1. junction between Ge and MgS$_{0.8125}$Se$_{0.1875}$, pseudomorphic on Ge(110): ML-HSE06 + spin-orbit coupling (remark: this method failed a lab check) CBO (second layer relative to the first layer) 0.47 eV
2. Zn0.625Cd0.375Se/In0.0625Al0.9375As0.875Sb0.125 on Cd0.375Mg0.625S(001): ML-HSE06 + spin-orbit coupling (remark: this method failed a lab check) CBO (second layer relative to the first layer) 0.55 eV
3. junction between Zn$_{0.875}$Cd$_{0.125}$Se and Hg$_{0.0625}$Mg$_{0.9375}$S, pseudomorphic on ZnSe(001): ML-HSE06 + spin-orbit coupling (remark: this method failed a lab check) CBO (second layer relative to the first layer) 0.29 eV
4. junction between GaAs$_{0.0625}$Sb$_{0.9375}$ and Al$_{0.4375}$Ga$_{0.5625}$As$_{0.4375}$Sb$_{0.5625}$, pseudomorphic on GaSb(001): ML-HSE06 + spin-orbit coupling (remark: this method failed a lab check) CBO (second layer relative to the first layer) 0.11 eV
5. In0.25Al0.75Sb/Al0.0625Ga0.9375Sb on InAs(001): ML-HSE06 + spin-orbit coupling (remark: this method failed a lab check) CBO (second layer relative to the first layer) -0.35 eV
6. Al0.9375Ga0.0625Sb/GaAs0.375Sb0.625 on GaSb(110): ML-HSE06 + spin-orbit coupling (remark: this method failed a lab check) CBO (second layer relative to the first layer) -0.94 eV
7. junction between In$_{0.125}$Ga$_{0.875}$As and GaAs$_{0.6875}$Sb$_{0.3125}$, pseudomorphic on GaAs$_{0.5625}$P$_{0.4375}$(001): ML-HSE06 + spin-orbit coupling (remark: this method failed a lab check) CBO (second layer relative to the first layer) 0.18 eV
8. junction between Si$_{0.59375}$Ge$_{0.40625}$ and Si$_{0.5}$Ge$_{0.5}$, pseudomorphic on Ge(001): ML-HSE06 + spin-orbit coupling (remark: this method failed a lab check) CBO (second layer relative to the first layer) 0.09 eV
9. GaAs/In0.375Al0.5Ga0.125As0.9375P0.0625 on InP(001): ML-HSE06 + spin-orbit coupling (remark: this method failed a lab check) CBO (second layer relative to the first layer) 0.32 eV
10. junction between GaAs$_{0.0625}$Sb$_{0.9375}$ and In$_{0.125}$Al$_{0.875}$Sb, pseudomorphic on GaSb(001): ML-HSE06 + spin-orbit coupling (remark: this method failed a lab check) CBO (second layer relative to the first layer) 0.53 eV
11. In0.1875Al0.5625Ga0.25P/Al0.125Ga0.875As on Al0.125Ga0.875P(001): ML-HSE06 + spin-orbit coupling (remark: this method failed a lab check) CBO (second layer relative to the first layer) 0.31 eV
12. junction between In$_{0.625}$Ga$_{0.375}$As and In$_{0.1875}$Al$_{0.8125}$As$_{0.875}$P$_{0.125}$, pseudomorphic on GaAs$_{0.258}$Sb$_{0.742}$(001): ML-HSE06 + spin-orbit coupling (remark: this method failed a lab check) CBO (second layer relative to the first layer) 0.82 eV
13. Hg0.25Cd0.75Se/InP0.625Sb0.375 on GaSb(001): ML-HSE06 + spin-orbit coupling (remark: this method failed a lab check) CBO (second layer relative to the first layer) 0.38 eV
14. junction between Al$_{0.625}$Ga$_{0.375}$As$_{0.875}$P$_{0.125}$ and Ge, pseudomorphic on InP(110): ML-HSE06 + spin-orbit coupling (remark: this method failed a lab check) CBO (second layer relative to the first layer) -0.59 eV
15. Si0.46875Ge0.53125/Hg0.375Cd0.375Mg0.25S0.625Se0.375 on InP(001): ML-HSE06 + spin-orbit coupling (remark: this method failed a lab check) CBO (second layer relative to the first layer) -0.27 eV
16. junction between In$_{0.25}$Ga$_{0.75}$As$_{0.0625}$Sb$_{0.9375}$ and In$_{0.5}$Ga$_{0.5}$As$_{0.9375}$Sb$_{0.0625}$, pseudomorphic on InP(001): ML-HSE06 + spin-orbit coupling (remark: this method failed a lab check) CBO (second layer relative to the first layer) -0.68 eV
17. junction between In$_{0.5}$Al$_{0.5}$As$_{0.5}$P$_{0.5}$ and Si, pseudomorphic on Ge(110): ML-HSE06 + spin-orbit coupling (remark: this method failed a lab check) CBO (second layer relative to the first layer) -0.46 eV
18. junction between In$_{0.8125}$Al$_{0.1875}$P and Ge, pseudomorphic on InP(001): ML-HSE06 + spin-orbit coupling (remark: this method failed a lab check) CBO (second layer relative to the first layer) -0.42 eV
19. junction between InAs and In$_{0.5625}$Al$_{0.1875}$Ga$_{0.25}$As$_{0.8125}$Sb$_{0.1875}$, pseudomorphic on InP(110): ML-HSE06 + spin-orbit coupling (remark: this method failed a lab check) CBO (second layer relative to the first layer) 0.34 eV
20. junction between Cd$_{0.625}$Mg$_{0.375}$S$_{0.75}$Te$_{0.25}$ and In$_{0.4375}$Al$_{0.5625}$As, pseudomorphic on InP(001): ML-HSE06 + spin-orbit coupling (remark: this method failed a lab check) CBO (second layer relative to the first layer) 0.27 eV
21. In0.125Ga0.875Sb/Hg0.3125Cd0.6875Te on Zn0.1875Cd0.8125Te(001): ML-HSE06 + spin-orbit coupling (remark: this method failed a lab check) CBO (second layer relative to the first layer) 0.06 eV
22. In0.5Ga0.5As/Al0.5Ga0.5As0.375Sb0.625 on InP(001): ML-HSE06 + spin-orbit coupling (remark: this method failed a lab check) CBO (second layer relative to the first layer) 1.00 eV
23. junction between InAs$_{0.6875}$P$_{0.3125}$ and AlAs$_{0.5}$Sb$_{0.5}$, pseudomorphic on InP(001): ML-HSE06 + spin-orbit coupling (remark: this method failed a lab check) CBO (second layer relative to the first layer) 0.93 eV
24. junction between In$_{0.25}$Al$_{0.75}$As and In$_{0.875}$Al$_{0.125}$As$_{0.75}$P$_{0.25}$, pseudomorphic on InP(001): ML-HSE06 + spin-orbit coupling (remark: this method failed a lab check) CBO (second layer relative to the first layer) -0.70 eV